Estimated by a model fitted to DFT

Formula & Case & Theory & Remark & Result \\
\hline
zinc-blende ZnS & -1 state of Al_Zn + V_Zn complex & ML-estimated HSE06 & - & activation energy for migration 1.63 eV \\
cubic BN & Na on the B site next to an extra, interstitial B atom & ML-predicted HSE06 & shallow levels aren't counted & CBM-referenced depth of ε(0/-1) 4.26 eV \\
zinc-blende CdTe & Cd substituting for Te and Al occupying one Cd site side by side & ML-predicted HSE06 & - & complex binding energy with E_F at the conduction band's bottom 0.35 eV \\
ZB InP & complex of a H_i interstitial and an extra, interstitial oxygen atom & estimated HSE06 & - & binding energy associated with H_i(+1) + O_i(0) → H_i–O_i(+1) 0.43 eV \\